crystal & symmetry & case & method & remark & result \\
\hline
junction between LaY0.75Ga0.25O3 and K0.5Ag0.5Ta0.5Sb0.5O3 grown on BiIn0.75Lu0.25O3(001) & - & - & an ML model of a dielectric-dependent hybrid + SOC & this method failed a lab check & valence band offset of LaGa0.25Y0.75O3 with respect to K0.5Ag0.5Ta0.5Sb0.5O3 -0.03 eV \\
ErPdGa & P-62m & Va_Er (q = 0) defect, Er-rich & ML-DFT (r2SCAN) & - & ΔEf 3.49 eV \\
Ag3Ge5P6 & I-43m & - & ML-DFT (r2SCAN) & - & modulus of rigidity 39.7 GPa \\
Ni2As & P4/nmm & - & ML-DFT (r2SCAN) & - & intraband plasma frequency 4.80 eV \\
junction between β-Ga1.5Al0.5O3 and β-In0.5Al0.5GaO3 grown on β-Al0.25In0.25Ga1.5O3(010) & - & - & an ML model of a dielectric-dependent hybrid + SOC & this method failed a lab check & valence band offset of β-Al0.5Ga1.5O3 with respect to β-Al0.5In0.5GaO3 -0.11 eV \\
Ti2Rh3Al & P-3m1 & Va_Rh (q = 0) defect, Rh-rich & ML-DFT (r2SCAN) & - & ΔEf 1.68 eV \\
Nb4NiGe & P4/mcc & one niobium and one nickel atom with their lattice sites swapped, charge: 0 & ML-DFT (r2SCAN) & - & swap energy ΔE_swap for two nearby atoms 1.80 eV \\
CaPdF6(01-12) & R-3 & from the bulk band edges & ML-DFT (r2SCAN) & - & ionization energy 9.31 eV \\
LiErS2 & R-3m & - & ML-rev-vdW-DF2 & - & ΔHf -2.00 eV/atom \\
TlCeCuSe3 & Cmcm & - & ML-r2SCAN+rVV10 & - & modulus of rigidity 17.7 GPa \\
Fr2KScF6 & Fm-3m & - & ML-DFT (r2SCAN) & - & ΔHf -3.57 eV/atom \\
Li12LaSc3Sb8 & Ccce & - & ML-hybrid DFT (HSE06) & - & ε∞ 11.8 \\